As3Al on amorphous Al2O3; ML-r2SCAN (remark: a learned potential made the glass; this method failed a lab check); effective metal work function: 4.1 eV
CrSr deposited on HfO2; ML-r2SCAN (remark: a learned potential made the glass; this method failed a lab check); effective metal work function: 3.3 eV
TaZr deposited on HfSiO4, with 4.5 interfacial O atoms per nm²; ML-r2SCAN (remark: a learned potential made the glass; this method failed a lab check); effective metal work function: 4.0 eV
WTi deposited on Al2O3; ML-r2SCAN (remark: a learned potential made the glass; this method failed a lab check); effective metal work function: 3.8 eV
Mo3Ru deposited on Al2O3; ML-r2SCAN (remark: a learned potential made the glass; this method failed a lab check); effective metal work function: 4.1 eV
RhPb deposited on Al2O3; ML-r2SCAN (remark: a learned potential made the glass; this method failed a lab check); effective metal work function: 4.2 eV
crystalline Ni3Hf deposited on HfSiO4; ML-r2SCAN (remark: a learned potential made the glass; this method failed a lab check); effective metal work function: 4.2 eV
crystalline HfVN2 deposited on ZrO2; ML-r2SCAN (remark: a learned potential made the glass; this method failed a lab check); effective metal work function: 3.5 eV
crystalline HfMoC2 deposited on HfO2; ML-r2SCAN (remark: a learned potential made the glass; this method failed a lab check); effective metal work function: 4.1 eV
crystalline MoScC2 deposited on HfSiO4, with 2 interfacial O atoms per nm²; ML-r2SCAN (remark: a learned potential made the glass; this method failed a lab check); effective metal work function: 4.0 eV
crystalline Mo3Ru deposited on Al2O3; ML-r2SCAN (remark: a learned potential made the glass; this method failed a lab check); effective metal work function: 4.4 eV
crystalline V3WN4 deposited on HfO2; ML-r2SCAN (remark: a learned potential made the glass; this method failed a lab check); effective metal work function: 3.9 eV
AgAu deposited on ZrO2, with 4.5 interfacial O atoms per nm²; ML-r2SCAN (remark: a learned potential made the glass; this method failed a lab check); effective metal work function: 5.8 eV
La3Pt deposited on HfO2; ML-r2SCAN (remark: a learned potential made the glass; this method failed a lab check); effective metal work function: 3.3 eV
crystalline PtW deposited on Al2O3; ML-r2SCAN (remark: a learned potential made the glass; this method failed a lab check); effective metal work function: 4.9 eV
Co3Au deposited on HfSiO4; ML-r2SCAN (remark: a learned potential made the glass; this method failed a lab check); effective metal work function: 4.7 eV
Au3Pt deposited on ZrO2; ML-r2SCAN (remark: a learned potential made the glass; this method failed a lab check); effective metal work function: 5.0 eV
crystalline Mo3IrN4 deposited on HfO2, with 2 interfacial O atoms per nm²; ML-r2SCAN (remark: a learned potential made the glass; this method failed a lab check); effective metal work function: 4.6 eV
Mg3Pt on amorphous HfO2; ML-r2SCAN (remark: a learned potential made the glass; this method failed a lab check); effective metal work function: 3.3 eV
Zr3Au deposited on ZrO2; ML-r2SCAN (remark: a learned potential made the glass; this method failed a lab check); effective metal work function: 3.7 eV
crystalline Mo3VC4 on amorphous SiO2; ML-r2SCAN (remark: a learned potential made the glass; this method failed a lab check); effective metal work function: 4.3 eV
Pt3Nb deposited on HfO2; ML-r2SCAN (remark: a learned potential made the glass; this method failed a lab check); effective metal work function: 4.6 eV
AlRh deposited on ZrO2, with 2 interfacial O atoms per nm²; ML-r2SCAN (remark: a learned potential made the glass; this method failed a lab check); effective metal work function: 4.2 eV
NiPd on amorphous HfO2; ML-r2SCAN (remark: a learned potential made the glass; this method failed a lab check); effective metal work function: 4.6 eV
Pb3Ti on amorphous ZrO2; ML-r2SCAN (remark: a learned potential made the glass; this method failed a lab check); effective metal work function: 3.9 eV
crystalline LuTi on amorphous ZrO2; ML-r2SCAN (remark: a learned potential made the glass; this method failed a lab check); effective metal work function: 3.5 eV
Re3Ta deposited on HfO2, with 4.5 interfacial O atoms per nm²; ML-r2SCAN (remark: a learned potential made the glass; this method failed a lab check); effective metal work function: 4.3 eV
Lu3Ti deposited on Al2O3; ML-r2SCAN (remark: a learned potential made the glass; this method failed a lab check); effective metal work function: 3.4 eV
crystalline Al3V on amorphous ZrO2 with 2 O/nm² between them; ML-r2SCAN (remark: a learned potential made the glass; this method failed a lab check); effective metal work function: 3.7 eV
TiY deposited on HfO2, with 2 interfacial O atoms per nm²; ML-r2SCAN (remark: a learned potential made the glass; this method failed a lab check); effective metal work function: 3.3 eV
Ti3Ru deposited on HfO2; ML-r2SCAN (remark: a learned potential made the glass; this method failed a lab check); effective metal work function: 3.6 eV
crystalline MoFe deposited on Al2O3; ML-r2SCAN (remark: a learned potential made the glass; this method failed a lab check); effective metal work function: 4.3 eV